Estimated by a model fitted to DFT

Task: estimate the ML-estimated HSE06 result for Mg occupying one La site as a nearest neighbour of one Ti atom in place of a host La atom in hexagonal La2O3.
Answer: pair binding energy (Mg_La(+1) + Ti_La(+1) → Mg_La–Ti_La(+2)) 0.44 eV

Task: estimate the ML-predicted DFT-HSE06 result for a vanadium substitutional complexed with an Au substitutional in cubic diamond (C).
Answer: Eb (positive = bound) for Au_C²⁻ + vanadium_C⁰ ⇌ (Au_C-vanadium_C)²⁻ 3.75 eV